Machine-learning estimates, not calculations

| Crystal | Symmetry | Case | Method | Migration barrier [eV] |
|---|---|---|---|---|
| diamond-cubic silicon | Fd-3m | diffusion of the Hf<sub>Si</sub>-Va<sub>Si</sub> complex, q = 0 | surrogate r2SCAN meta-GGA | 2.29 |
| tetragonal zirconia | P4<sub>2</sub>/nmc | diffusion of the Mg<sub>Zr</sub>-Va<sub>Zr</sub> complex, q = -6 | surrogate r2SCAN meta-GGA | 2.68 |